Rough figures, taken from calculations and perturbed at random

crystal & system & method & +1/-1 thermodynamic level (from VBM) [eV] \\
\hline
monoclinic HfO2 & H_i interstitial & approximate HSE06 & 4.57 \\